Estimates for ideal, clean interfaces

Formula  Theory  Remark  Work of separation [J/m²]
tetragonal MoO2 (101)/PrB6 (111) stack  ML-estimated r2SCAN+rVV10  -  2.12
BaNbO3 (100)/InSb (100) stack  ML-estimated r2SCAN+rVV10  this method failed a lab check: work of separation  0.99
Ti3InN (100)/HfRu (100) stack  ML-estimated r2SCAN+rVV10  -  4.4
HoMg (100)/Cu3Al (100) stack  ML-estimated r2SCAN+rVV10  -  2.73
TiSe2 (0001)/SiO2 (001) (P4_12_12) stack  ML-estimated r2SCAN+rVV10  this method failed a lab check: work of separation  0.28
Ti (0001)/ErMg (100) stack  ML-estimated r2SCAN+rVV10  -  2.86
AlInP2 (112) [zincblende (110)]/Ba2CaWO6 (112) stack  ML-estimated r2SCAN+rVV10  -  1.3
BaI2 (100)/CaHCl (001) stack  ML-estimated r2SCAN+rVV10  -  0.21